Surrogate-model predictions for real and hypothetical materials.

AlSb/ZnSe heterojunction, (001) orientation, at the in-plane lattice constant of GaSb
functional: ML-HSE06 + SOC
remark: this method failed a lab check
conduction band step from AlSb to ZnSe: -0.89 eV